formula, method, remark, interfacial cleavage energy [J/m^2]
Cu(111) coating on TiSi2(001) (C49 structure), ML-r²SCAN+rVV10, this method failed a lab check, 3.10
Ti(0001) coating on KTaO3(110) (cubic perovskite type), ML-r²SCAN+rVV10, this method failed a lab check, 2.58
Tl(0001) on WO3(001) (monoclinic tungsten trioxide structure), ML-r²SCAN+rVV10, this method failed a lab check, 0.70
Pd(001) coating on AlN(11−20) (wurtzite type), ML-r²SCAN+rVV10, this method failed a lab check, 2.34